* anti-ThCr2Si2-type Gd2BiO2(101) on top of cubic BAs(110): ML-r2SCAN+rVV10 with HSE06 band edges (remark: this method failed a lab check; 4f levels left out) n-SBH 1.3 eV
* ZrNH in F-43m: ML-HSE06 hybrid DFT optical permittivity ε_opt 8
* Ga3Co2LiO8 in P21: ML-r2SCAN+U electron effective mass 4 m_0
* film of Ca(111) on Bi2O3(010): ML-r2SCAN+rVV10 (remark: this method failed a lab check) interfacial cleavage energy 2.7 J/m2
* Mg2Ge in Fm-3m, Cu on Mg's site: ML-r2SCAN with HSE06 band edges (remark: further charges may be stable) (0/-) acceptor level above the valence band 0.0 eV
* NbI2F2 in Immm: ML-r2SCAN+rVV10 electron effective mass 3 m_0
* Tl2Se3 in Pnma: ML-r2SCAN meta-GGA high-frequency dielectric constant ε_∞ (r2SCAN) 13
* amorphous Ba65Nb35 oxide: ML-r2SCAN meta-GGA (remark: a learned potential made the glass) static relative permittivity ε_r 15
* Pd5As3 in P3121, (10-12) surface: ML-r2SCAN meta-GGA *NH3 adsorption energy ΔE from r2SCAN -0.8 eV
* V2Ca3Si3O12 in P-1: ML-r2SCAN+U and PBEsol+U static ε_r 11
* Cd2Hg2FeTe5 in I-4m2, (1110)-oriented surface, from the bulk band edges: ML-HSE06 hybrid DFT IP 5.4 eV
* BiAsS3 in Ama2: ML-r2SCAN+rVV10 electron effective mass 0.5 m_0
* Sc2Rh5GeB2 in P4/mbm, neutral B vacancy, B-rich: ML-r2SCAN meta-GGA formation energy 1.0 eV
* C5H8N4O4 in Cc: ML-r2SCAN+rVV10 electron effective mass 8 m_0
* YAlIn14O24 in C2/c: ML-r2SCAN meta-GGA (remark: without LO-TO splitting) highest-frequency Γ mode without LO–TO splitting 674 cm^-1
* CuTi10Sb5 in I422: ML-r2SCAN meta-GGA predicted band gap 0.0 eV
* BaLiCsAs2O7 in P21/c: ML-r2SCAN meta-GGA effective mass of a hole (m*_h) 14 m_0
* ZrSe3 monolayer contacted by Pd(100): ML-r2SCAN+rVV10 with HSE06 band edges (remark: this method failed a lab check) n-SBH 0.3 eV
* In3Nb4Sr8BO24 in P-1, vacant niobium site (Va_{Nb}), at the chemical potential limit most favorable to the defect: ML-r2SCAN with HSE06 band edges (remark: further charges may be stable) midgap formation energy 3.7 eV
* Cu3TiCaO6 in P-3m1: ML-r2SCAN meta-GGA modulus of elasticity in shear 49 GPa
* Ba2GeS4 in Pnma, S on Ba's site, in the growth that favours it most: ML-r2SCAN+rVV10 with HSE06 band edges (remark: further charges may be stable) midgap formation energy 1.1 eV
* MoAl5/GaAs(110) Schottky contact: ML-r2SCAN meta-GGA specific interface energy γ_i 1.1 J/m2
* Ca6Mn(CN2)2N3 in P21212: ML-r2SCAN meta-GGA (remark: without LO-TO splitting) highest-frequency Γ mode without LO–TO splitting 2088 cm^-1
* LiSm4Zn7 in P2/m: ML-r2SCAN meta-GGA incompressibility 60 GPa
* film of Os(0001) on Li2SiO3(100): ML-r2SCAN+rVV10 (remark: this method failed a lab check) interfacial cleavage energy 0.6 J/m2
* Tb3NaSe4 in Pm-3m, (1 0 0)-oriented surface: ML-r2SCAN+rVV10 E_surf 0.7 J/m2
* SnMg2GeN4 in I-42m: ML-r2SCAN meta-GGA incompressibility 151 GPa
* a-Si0.7Ti0.3 (ρ = 2.203 g/cm³): ML-r2SCAN+rVV10 (remark: a learned potential made the glass) elastic modulus 126 GPa
* WC/AlGaN2(0001) Schottky contact: ML-r2SCAN meta-GGA specific interface energy γ_i 2.6 J/m2
* LaIrGa3 in Pnma, (101) surface: ML-RPBE adsorption energy of atomic nitrogen at the GGA-RPBE level -0.4 eV
* a-Sb0.05Te0.34Se0.61: ML-r2SCAN+rVV10 (remark: a learned potential made the glass) formation energy per atom 0.1 eV/atom
* SiO2/HfO2 (amorphous, oxide dipole layer with Pr/Al = 75/25): ML-r2SCAN meta-GGA (remark: a learned potential made the glass; this method failed a lab check; the HfO2 is largely crystalline) V_t shift -0.48 V